Surrogate-model predictions

cubic GaN (100) covered by tetragonal TaP (001)
functional: ML-estimated r2SCAN+rVV10
remark: this method failed a lab check: work of separation
work of separation: 6.18 J/m²

orthorhombic LaYO$_3$ (100) covered by cubic MgRh$_2$O$_4$ (110)
functional: ML-estimated r2SCAN+rVV10
work of separation: 2.67 J/m²

I-42d ZnSnAs2(110) on F-43m CdTe(110)
functional: ML-estimated r2SCAN+rVV10
work of separation: 0.44 J/m²

hexagonal NiAs (10$\bar{1}$1) covered by trigonal Zr$_5$Te$_6$ (10$\bar{1}$0)
functional: ML-estimated r2SCAN+rVV10
work of separation: 1.57 J/m²

cubic ThO$_2$ (111) covered by hexagonal Pt$_2$Si$_3$ (0001)
functional: ML-estimated r2SCAN+rVV10
remark: this method failed a lab check: work of separation
work of separation: 1.79 J/m²

I4/mcm TiSb2(110) on P212121 BaGeO3(001)
functional: ML-estimated r2SCAN+rVV10
remark: this method failed a lab check: work of separation
work of separation: 0.58 J/m²

monoclinic Y$_2$Si$_2$O$_7$ (010) covered by β-Co (100)
functional: ML-estimated r2SCAN+rVV10
remark: this method failed a lab check: work of separation
work of separation: 0.65 J/m²

Pnma NiGe(001) on P63mc CdS(11-20)
functional: ML-estimated r2SCAN+rVV10
remark: this method failed a lab check: work of separation
work of separation: 0.79 J/m²

chalcopyrite CuInTe$_2$ (110) covered by tetragonal Mo$_3$B$_2$ (201)
functional: ML-estimated r2SCAN+rVV10
remark: this method failed a lab check: work of separation
work of separation: 2.02 J/m²

Pnma SrRuO3(010) on I4/mmm In(101)
functional: ML-estimated r2SCAN+rVV10
work of separation: 1.75 J/m²

rhombohedral MgPdF$_6$ (0001) covered by hexagonal YCu$_5$ (10$\bar{1}$0)
functional: ML-estimated r2SCAN+rVV10
remark: this method failed a lab check: work of separation
work of separation: 6.95 J/m²

hexagonal MoSe$_2$ (0001) covered by orthorhombic MoP$_2$ (111)
functional: ML-estimated r2SCAN+rVV10
remark: this method failed a lab check: work of separation
work of separation: 0.45 J/m²

orthorhombic Ag$_3$AsS$_4$ (010) covered by tetragonal AgAuF$_4$ (112)
functional: ML-estimated r2SCAN+rVV10
work of separation: 0.68 J/m²

body-centered cubic Nb (111) covered by rhombohedral Bi (0001)
functional: ML-estimated r2SCAN+rVV10
work of separation: 2.22 J/m²

body-centered cubic Nb (110) covered by cubic HfRu (100)
functional: ML-estimated r2SCAN+rVV10
work of separation: 5.1 J/m²

face-centered cubic Au (110) covered by hexagonal Ta$_2$GaC (0001)
functional: ML-estimated r2SCAN+rVV10
work of separation: 4.03 J/m²

monoclinic BiVO$_4$ (010) covered by monoclinic NbAs$_2$ (001)
functional: ML-estimated r2SCAN+rVV10
remark: this method failed a lab check: work of separation
work of separation: 1.91 J/m²

P4/mmm CoPt(100) on Fdd2 Sr3P4(010)
functional: ML-estimated r2SCAN+rVV10
remark: this method failed a lab check: work of separation
work of separation: 2.64 J/m²

tetragonal BaCu$_2$O$_2$ (001) covered by cubic SiGe (110)
functional: ML-estimated r2SCAN+rVV10
work of separation: 1.21 J/m²

cubic SiC$_2$N$_4$ (100) covered by monoclinic Pt$_3$Si (110)
functional: ML-estimated r2SCAN+rVV10
remark: this method failed a lab check: work of separation
work of separation: 0.84 J/m²

P-6m2 NbN(10-10) on Pnma Ru2Si(010)
functional: ML-estimated r2SCAN+rVV10
work of separation: 3.03 J/m²

hexagonal NiSb (10$\bar{1}$1) covered by orthorhombic LaRh (001)
functional: ML-estimated r2SCAN+rVV10
work of separation: 2.41 J/m²

I4/m Ti5Se4(100) on P63/mcm Hf5Si3(10-10)
functional: ML-estimated r2SCAN+rVV10
work of separation: 1.82 J/m²

orthorhombic SrZrO$_3$ (101) covered by cubic CdS (100)
functional: ML-estimated r2SCAN+rVV10
work of separation: 1.14 J/m²

CuAu-I-type MnPt (101) covered by B2 ThTe (100)
functional: ML-estimated r2SCAN+rVV10
work of separation: 3.34 J/m²

Cmcm Gd3NbO7(100) on P21/m HfSe3(001)
functional: ML-estimated r2SCAN+rVV10
work of separation: 0.79 J/m²

monoclinic Cu$_6$Sn$_5$ (001) covered by B2 NdHg (100)
functional: ML-estimated r2SCAN+rVV10
work of separation: 2.45 J/m²

fluorite-type PtIn$_2$ (111) covered by B2 ThTe (111)
functional: ML-estimated r2SCAN+rVV10
work of separation: 2.19 J/m²

orthorhombic ZnSb (100) covered by body-centered cubic W (110)
functional: ML-estimated r2SCAN+rVV10
remark: this method failed a lab check: work of separation
work of separation: 2.58 J/m²

cubic LiBr (110) covered by body-centered tetragonal Pa (110)
functional: ML-estimated r2SCAN+rVV10
remark: this method failed a lab check: work of separation
work of separation: 0.92 J/m²

cubic Mg$_2$Sn (111) covered by cubic ScPd$_3$ (111)
functional: ML-estimated r2SCAN+rVV10
remark: this method failed a lab check: work of separation
work of separation: 1.95 J/m²

CsCl-type HoRh (110) covered by cubic AcH$_2$ (110)
functional: ML-estimated r2SCAN+rVV10
work of separation: 1.7 J/m²